Formula; Symmetry; Case; Method; Remark; Result
monolayer SnS₂/PdTe₂ interface; -; -; ML-r2SCAN+rVV10 with HSE06 band edges; this method failed a lab check; n-SBH 0.26 eV
SiNi₂Ge₃O₁₀; Pna2₁; -; ML-r2SCAN+U; -; predicted energy band gap 3.17 eV
LaYCu₂O₂Se₂; P4mm; -; ML-r2SCAN; -; high-frequency dielectric constant ε_∞ 7.26
YTiSbS₆; Cmc2₁; -; ML-r2SCAN+rVV10; -; predicted energy band gap 0.58 eV
a-Si₀.₅₆Mg₀.₂₈Ta₀.₁₆O₁.₅₄₃N₀.₁₇₁; -; -; ML-r2SCAN; a learned potential made the glass; predicted electronic gap counting tail states 3.39 eV
orthorhombic CaTiO₃(100)/cubic BaSnO₃(110); -; -; ML-r2SCAN+rVV10 with HSE06 band edges; -; valence band offset ΔE_v (positive if lower in the substrate) 0.03 eV
junction between Cd₀.₆₂₅Zn₀.₃₇₅Se and Ga₀.₈₇₅In₀.₁₂₅P grown on Zn₀.₆₂₅Cd₀.₃₇₅Se(001); -; -; ML-HSE06 + spin-orbit coupling; this method failed a lab check; conduction band offset ΔE_c (positive if lower in the first layer) 0.42 eV
TiReB₃; Cmcm; (151) facet; ML-PBEsol; -; E_vac − E_F 4.63 eV